A machine-learned model estimated all of the following values to approximate the stated functional; they are not calculations or measurements. Some random noise has been added.

If you need the binding energy (neutral pair from neutral constituents, isolated defects minus complex) for the H_{P}–S_{i} complex in zinc blende GaP (F-43m), ML-HSE06 gives about 3.5 eV.
For a film of Au(001) on Al-terminated Nb2AlC(0001) with B at 13.0 atoms per nm² at the interface (remark: this method has passed no lab check, and failed one on pairs that react), the relaxed work of separation expected from ML-r²SCAN+rVV10 is about 2.4 J/m^2.
Q: What is the ML-r²SCAN+rVV10 work of separation after relaxation for the interface between Os(0001) and tetragonal zirconia-type ZrO2(101) containing 0.86 ML of C (remark: this method failed a lab check: a work of adhesion's change between two substrates)? A: about 1.0 J/m^2.
The full dissociation energy (cost of separating the cluster into a vacancy and individual dopants, all neutral) for the C3SeV cluster in diamond-cubic Ge (Fd-3m), according to ML-HSE06, is about 2.9 eV.
For the Bi_Si substitutional defect at the boundary between SiGe(001) and a film of Pt2Si (remark: an idealized interface), we find the ML-r2SCAN segregation energy (energy change on moving the dopant from inside the semiconductor to its most stable interface site) to be -0.1 eV.
ML-HSE06 puts the complex binding energy (neutral pair from neutral constituents, positive means attraction) for interstitial Pt next to interstitial Sc in ZrSiO4 (I41/amd) at about 1.81 eV.
Within ML-HSE06, the association energy (neutral defects, positive if bound) for the Sb_{O}-Ni_{Ti} associate in rutile (TiO2) comes to 3.6 eV.
At the ML-r2SCAN level, the interfacial segregation energy (energy at the preferred interface site, taking the semiconductor interior as zero) for an interstitial Na atom placed at the Yb (fcc)-on-Ge(110) interface (remark: an idealized interface) is -2.02 eV.
Note that the ML-r2SCAN segregation energy (best interface site versus semiconductor bulk, negative values favour pile-up) for the Ge_Si substitutional defect at the plane of contact between BeAu (relaxed from COD 1510595) and Si(111) (remark: an idealized interface) is -0.45 eV.
Q: What is the ML-HSE06 binding energy (isolated defects minus complex) for neutral pair from neutral constituents for a defect pair of copper at an interstitial site and a bromine dopant on a tellurium site in cubic zinc telluride? A: 0.5 eV.
In ML-HSE06, the binding energy of the complex for neutral pair from neutral constituents (energy released on pairing) associated with the complex formed by an interstitial chromium atom and a strontium substitutional (Cr(i)–Sr(Ge)) in α-Ge is 2.12 eV.
The ML-HSE06 value of the binding energy (energy released when two neutral defects form a neutral pair) for Ca at a site normally held by Mo immediately neighbouring the V_S defect in MoS2 monolayer is about 2.52 eV.
In ML-r²SCAN+rVV10, the relaxed work of separation (cost per unit area of detaching the film, with the impurity on the more favourable face) associated with the NiAl(110)/CoSi2(111) junction incorporating Cl at a dose of 9.2e14 cm^-2 (remark: this method has passed no lab check, and failed one on pairs that react) is 0.8 J/m^2.
Q: What is the ML-HSE06 interstitial-to-cluster binding energy for one Ru atom in an interstitial position bound to a monovacancy with one Zn substituted in its first shell in diamond cubic silicon (Fd-3m, no. 227) (remark: all defects neutral)? A: about 3.6 eV.
As for O on Te's site next to interstitial N in zinc-blende CdTe (F-43m), the complex binding energy for neutral defects (energy released on pairing) with ML-HSE06 comes out at 0.8 eV.
According to ML-r2SCAN, the dopant segregation energy (positive if the dopant prefers the semiconductor interior to every interface site) for the NiSi2 (fluorite type)/Ge(001) heterointerface hosting C substituting for Ge (remark: an idealized interface) equals 0.00 eV.
